ML estimates (not simulated directly).

When the Mo2B/SiGe(110) interface is calculated with ML-r²SCAN with HSE06 band edges (remark: this method failed a lab check), the Schottky barrier height for electrons is 0.61 eV.